Surrogate-model predictions

diamond cubic Si, Se_Si-Mn_i pair
functional: surrogate HSE06
binding energy with the Fermi level at mid-gap: 0.81 eV

wurtzite GaN, C on N's site next to F on N's site
functional: surrogate HSE06
binding energy of the pair in charge state +1: 1.12 eV

orthorhombic Si2N2O, phosphorus atom occupying a silicon site beside an indium atom occupying a silicon site
functional: ML-estimated HSE06
binding energy with the Fermi level at the conduction band's bottom: -1.32 eV

zinc-blende ZnS, Hf-on-Zn substitution adjacent to an extra Mn atom between lattice sites
functional: ML-estimated HSE06
binding energy for Hf_Zn(0) + Mn_i(0) → Hf_Zn–Mn_i(0): 0.83 eV

4H-SiC, Si substituting for C next to a vacancy on the Si site
functional: estimated HSE06
binding energy (positive if they attract) (Si_C(0) + v_Si(-1) → Si_C–v_Si(-1)): 2.44 eV

bixbyite In2O3 in Ia-3, empty O lattice site adjacent to the P-on-In substitution
functional: surrogate HSE06
complex binding energy for total charge +2: 1.17 eV

tetragonal SrTiO3 in I4/mcm, first-neighbour pair formed by one Te atom in place of a host O atom and P occupying one Sr site
functional: surrogate HSE06
binding energy (positive if they attract) (P_Sr(+3) + Te_O(+4) → P_Sr–Te_O(+7)): 0.6 eV

alpha-quartz SiO2 in P3221, complex of a Nb_Si substitution and a V_Si vacancy
functional: estimated HSE06
binding energy for Nb_Si(0) + v_Si(-2) → Nb_Si–v_Si(-2): 3.98 eV

2H-WS2 in P63/mmc, Mo substituting for W and substitutional Ta on the W site side by side
functional: ML-HSE06
pair binding energy for a Fermi level at mid-gap: -0.16 eV

HfO2 in Pca21, nearest-neighbour configuration of the Nb_Hf substitutional defect and a single Sc atom replacing Hf
functional: estimated HSE06
energy lowering upon pairing, Nb_Hf(-4) + Sc_Hf(-1) → Nb_Hf–Sc_Hf(-5): -0.45 eV

fluorite CaF2, extra Be atom between lattice sites next to La on the Ca sublattice
functional: ML-estimated HSE06
binding energy (positive if they attract) (between neutral defects): 0.38 eV

h-BN in P63/mmc, Ba on B's site next to interstitial Cu
functional: ML-estimated HSE06
reaction energy gain for Ba_B(0) + Cu_i(+1) → Ba_B–Cu_i(+1): 1.99 eV

zinc-blende SiGe in F-43m, P_Ge-Zn_Si pair, an ordered alloy
functional: ML-estimated HSE06
complex binding energy, P_Ge(+1) + Zn_Si(-2) → P_Ge–Zn_Si(-1): 1.17 eV

zinc-blende AlAs, interstitial Cu atom and the Li_i defect side by side
functional: estimated HSE06
binding energy at E_F = mid-gap: -0.18 eV

wurtzite AlN in P63mc, B_Al-Se_N pair
functional: ML-HSE06
complex binding energy with E_F at the valence band's top: 1.06 eV

β-Ga2O3, nearest-neighbour pair of C at an interstitial site and the H_i defect
functional: ML-predicted HSE06
energy lowering upon pairing, C_i(+2) + H_i(+1) → C_i–H_i(+3): -0.45 eV

zircon-type HfSiO4, extra Cu atom between lattice sites paired with the In-on-Hf substitution at nearest-neighbour distance
functional: surrogate HSE06
stabilization energy of the pair in In_Hf(-1) + Cu_i(+1) → In_Hf–Cu_i(0): 0.63 eV

monoclinic ZrO2, nearest-neighbour pair of the Fe_Zr substitutional defect and Cd substituting for Zr
functional: ML-predicted HSE06
complex binding energy for total charge -1: 0.62 eV

crystalline InGaZnO4, with Ga and Zn ordered in rows, one Mg atom in place of a host Ga atom next to the Si_In substitutional defect
functional: ML-predicted HSE06
Fermi-level-dependent binding energy at the valence band's top: 0.32 eV

wurtzite ZnO, complex of As at an O site and Se in place of one O atom
functional: surrogate HSE06
E_B (neutral): 0.4 eV

cubic Y2O3, C on O's site next to In on Y's site
functional: ML-HSE06
pair binding energy at total charge -2: 0.85 eV

ZB GaAs, V_As-Li_i complex
functional: surrogate HSE06
complex binding energy with E_F at the valence band's top: 0.11 eV

corundum (Al2O3), nearest-neighbour configuration of an interstitial Co atom and C on the Al sublattice
functional: estimated HSE06
equilibrium binding energy at the valence band's top: -0.24 eV

quartz-type GeO2, Ga_O substitutional defect and W on the Ge sublattice on neighbouring sites
functional: ML-HSE06
binding energy of the complex formed via Ga_O(+3) + W_Ge(+2) → Ga_O–W_Ge(+5): -1.94 eV

β-Si3N4, extra, interstitial Mn atom beside substitutional Ge on the Si sublattice
functional: surrogate HSE06
complex binding energy for total charge 0: 0.33 eV

zinc-blende ZnTe, Cu interstitial next to interstitial Be
functional: ML-HSE06
binding energy (positive if they attract) (Be_i(0) + Cu_i(+1) → Be_i–Cu_i(+1)): 0.47 eV

Hf0.5Zr0.5O2 in hafnia's polar orthorhombic form, with Hf and Zr in alternate (001) planes, Be on Hf's site next to Ga on O's site
functional: ML-HSE06
binding energy associated with Be_Hf(-2) + Ga_O(+3) → Be_Hf–Ga_O(+1): 3.66 eV

germanium, B on the Ge site paired with Ti on the Ge site
functional: surrogate HSE06
binding energy in the neutral charge state: 0.1 eV

rock-salt MgO, single Co interstitial next to the Zr-on-Mg substitution
functional: estimated HSE06
binding energy when E_F lies at the conduction band's bottom: 0.92 eV

diamond, Mg occupying one C site and W substituting for C side by side
functional: ML-predicted HSE06
binding energy (positive if they attract) (between neutral defects): 7.05 eV

2H-WSe2, Li on W's site next to Nb on W's site
functional: ML-predicted HSE06
binding energy (positive if they attract) (Fermi level at the conduction band's bottom): -1.17 eV

cubic BAs in F-43m, complex of Br at an As site and O substituting for As
functional: estimated HSE06
binding energy of the pair in charge state +1: 1.1 eV